ML-DFT (r2SCAN) gives FeNaRb2H6 (P1) a widest gap in the phonon density of states of 458 cm-1.